Calculated results with some random noise added

{"compound": "SiC", "space_group": "F-43m", "system": "As_Si–V_Si complex carrying total charge +1, 3C", "method": "approximate HSE06", "remark": "In r2SCAN the search met a form with two or more host atoms on other elements' sites, 2.7 eV under the path's top; The program warned of excitonic_instability at the lowest form or on the highest hop, so an electronic state may not be the lowest; At the highest saddle the closed shell isn't the lowest electronic state; If the spin changes on the way, to 2 unpaired electrons, the barrier in r2SCAN could be as low as 5.59 eV; If the spin changes on the way, to 2 unpaired electrons, the barrier in HSE06 could be as low as 6.25 eV", "migration enthalpy (in all three dimensions) [eV]": 6.8}
{"compound": "Al2O3", "system": "interstitial Fe atoms in the +2 charge state, corundum", "method": "approximate HSE06", "remark": "At the highest saddle the closed shell isn't the lowest electronic state; If the spin changes on the way, to 4 unpaired electrons, the barrier in r2SCAN could be as low as 3.06 eV; If the spin changes on the way, to 4 unpaired electrons, the barrier in HSE06 could be as low as 2.54 eV; If the spin changes on the way, to 2 unpaired electrons, the barrier in r2SCAN in the smaller cell could be as low as 3.61 eV", "rate-limiting migration barrier (along [0 0 1]) [eV]": 4.71}
{"compound": "Si2N2O", "space_group": "Cmc21", "system": "0 state of the Pt interstitial, orthorhombic", "method": "approximate HSE06", "long-range migration barrier (along [0 0 1]) [eV]": 0.7}
{"compound": "ZnS", "system": "interstitial B, q = +3, zinc-blende", "method": "approximate HSE06", "migration barrier (in all three dimensions) [eV]": 0.8}
{"compound": "bulk 2H-WSe2", "system": "Si in interstitial configuration carrying total charge +2", "method": "approximate r2SCAN", "migration barrier (within the (0 0 1) plane) [eV]": 1.19}
{"compound": "zinc-blende GaSb", "system": "-3 state of substitutional Y on the Ga sublattice diffusing with a Ga vacancy", "method": "approximate HSE06", "remark": "The lowest form's or the saddle's largest moves, in the smaller cell and then in HSE06, add up to over 0.8 Å, so HSE06's value is less sure", "kinetic barrier to long-range diffusion (in all three dimensions) [eV]": 2.07}
{"compound": "In2O3", "space_group": "Ia-3", "system": "-1 state of F in interstitial configuration, bixbyite", "method": "approximate r2SCAN", "migration energy (in all three dimensions) [eV]": 2.1}
{"compound": "BeO", "space_group": "P63mc", "system": "interstitial P diffusion, wurtzite, charge -1", "method": "approximate r2SCAN", "energy barrier for diffusion (excluding formation) (in all three dimensions) [eV]": 0.66}
{"compound": "ZnTe", "space_group": "F-43m", "system": "Sn_Zn-V_Zn pair with charge 0, zinc-blende", "method": "approximate r2SCAN", "energy barrier for diffusion (excluding formation) (in all three dimensions) [eV]": 1.52}
{"compound": "quartz-type GeO2", "system": "K in interstitial configuration with charge +1", "method": "approximate r2SCAN", "long-range migration barrier (along [0 0 1]) [eV]": 0.32}
{"compound": "Si", "space_group": "Fd-3m", "system": "0 state of O atom at an interstitial site, diamond-cubic", "method": "approximate r2SCAN", "remark": "At the highest saddle the closed shell isn't the lowest electronic state", "migration barrier (in all three dimensions) [eV]": 2.19}
{"compound": "GaAs", "space_group": "F-43m", "system": "interstitial H atoms, q = -1, zinc-blende", "method": "approximate HSE06", "activation energy for migration (in all three dimensions) [eV]": 0.72}
{"compound": "ZrSiO4", "space_group": "I41/amd", "system": "S_i(+2), zircon-type", "method": "approximate r2SCAN", "diffusion barrier (along [0 0 1]) [eV]": 1.38}